These calculated values have been blurred a little, so none is exact

approximate DFT-HSE06 gives the F_O–N_O center in rhombohedral LAO (remark: the host may rearrange around F_O–N_O(+2)) a transition level above valence band (+2/+1) of 1.06 eV.

approximate DFT-HSE06 predicts that the Ga_Mg–v_O center in magnesium oxide has a binding energy (positive if they attract) (Ga_Mg(0) + v_O(0) → Ga_Mg–v_O(0)) of 1.27 eV.

approximate DFT-HSE06 gives the Li_Ga–Sn_Ga center in monoclinic gallium(III) oxide a transition level above valence band (+1/0) of 1.08 eV.

approximate DFT-HSE06 gives the O_C–O_C center in 4H-silicon carbide (space group P6_3mc) a binding energy (positive if they attract) (O_C(0) + O_C(0) → O_C–O_C(0)) of 1.21 eV.